Machine-learning estimates for materials that may not exist (not calculations)

Compound  Symmetry  Theory  Plasma frequency [eV]
Ca2ZnGaAu2  C2/c  ML-r2SCAN  4.00
HfGa4Sb3Ir24  Pmma  ML-r2SCAN  3.27